Values estimated by a neural network:

| crystal | symmetry | method | plasmonic quality −ε1/ε2 at 633 nm |
|---|---|---|---|
| Zr-Ti-Mg-Zn compound ZrTiMg4Zn2 | P4/mmm, tetragonal | ML-r²SCAN | 0.1 |
| Mg-Nb-Ir compound MgNb4Ir | C2/m, monoclinic | ML-r²SCAN | 0.2 |